| Crystal | Symmetry | System | Method | Remark | Result |
|---|---|---|---|---|---|
| BaPtAs | P213 | (110) surface | ML-r²SCAN | - | adsorption energy of CO by r2SCAN -1.44 eV |
| BaZrO3/Ag0.5K0.5NbO3 heterojunction on SrZr0.5Hf0.5O3(001) | - | - | an ML model of a dielectric-dependent hybrid+SOC | this method failed a lab check | hole barrier from the first layer into the second -0.75 eV |
| NZP-type NaZr2(AsO4)3 | - | - | ML-r²SCAN | - | static permittivity 10.4 |
| Ti3Tl on top of a-Al2O3, interfacial oxygen 2 nm⁻² | - | - | ML-r²SCAN | a learned potential made the glass; this method failed a lab check | effective work function 3.85 eV |